Estimates from a network trained on simulations for materials that may not exist (not simulated directly).

We ran ML-r²SCAN on orthorhombic Ac₂UO₆ in No. 71 and found that its hole mass is 2.14 m_e.

We ran ML-r2SCAN+rVV10 on monoclinic Tl₂CeYS₄ in No. 10 and found that its hole mass is 25.2 m_e.

When rhombohedral Bi₂TeSe₂ in No. 160 is calculated with ML-r2SCAN+rVV10, the hole mass is 0.48 m_e.

When monoclinic NH₄Y(Se₂O₄)(SO₄)·H₂O in No. 14 is calculated with ML-r2SCAN+rVV10, the hole mass is 10.3 m_e.

We ran ML-r2SCAN+U on monoclinic Cr₃V(AsO₄)₄ in No. 6 and found that its hole mass is 9.7 m_e.

When triclinic LiInMo₂S₈ in No. 2 is calculated with ML-r2SCAN+rVV10, averaged at 300 K, the mean hole mass is 2.01 mₑ.

When monoclinic AgAsCo₂F₈ in No. 12 is calculated with ML-r2SCAN+U, the hole mass is 8.2 m_e.

We ran ML-r2SCAN+rVV10 on monoclinic KNaAgCl₃ in No. 11 and found that its hole mass is 3.9 m_e.

We ran ML-r2SCAN+U on LaCrSeO6 in P-31c and found that its hole mass is 7.5 m_e.

When tetragonal Sr₃Sn₂ in No. 96 is calculated with ML-r²SCAN, the hole mass is 1.41 m_e.

When orthorhombic AlO(OH) in No. 29 is calculated with ML-r²SCAN, the hole mass is 2.98 m_e.

When triclinic ordered K₀.₅Li₀.₅SnBr₃ in No. 1 is calculated with ML-r2SCAN+rVV10, the hole mass is 0.94 m_e.

When triclinic C₁₂H₁₂I₄N₂Cd in No. 1 is calculated with ML-r2SCAN+rVV10, the hole mass is 3.4 m_e.

When rhombohedral SeIrF₆ in No. 148 is calculated with ML-r²SCAN, the hole mass is 8.7 m_e.

We ran ML-r2SCAN+rVV10 on monoclinic PtP₂S₆ in No. 5 and found that its hole mass is 1.46 m_e.

We ran ML-r²SCAN on Ac2Ge2O7 in P21/c and found that its hole mass is 4.6 m_e.